{"compound": "tetragonal KNaGa₂O₄", "space_group": "#82", "method": "ML-HSE06", "electronic permittivity": 2.78}
{"compound": "tetragonal Pd₅GaP", "space_group": "#123", "system": "(111) surface plane", "method": "ML-r2SCAN", "work function [eV]": 4.77}